# Surrogate-model predictions (not simulated directly)

[ML-DD-r2SCANH with spin-orbit coupling] Li2SrV4O12 (P4/nbm): predicted energy gap = 6.05 eV